ML estimates for possibly hypothetical materials (not simulated directly).

LaTh2As3 in C2/m by ML-r2SCAN+rVV10 → formation energy per atom including spin-orbit coupling -1.71 eV/atom
VIrZn2 in Pmmn by ML-DFT-r2SCAN → formation energy per atom including spin-orbit coupling -0.31 eV/atom
Ba2ScPt3As4 in P-4m2 by ML-DFT-r2SCAN → formation energy per atom including spin-orbit coupling -1.08 eV/atom
Mg5PtAu6 in P4/nmm by ML-DFT-r2SCAN → formation energy per atom including spin-orbit coupling -0.56 eV/atom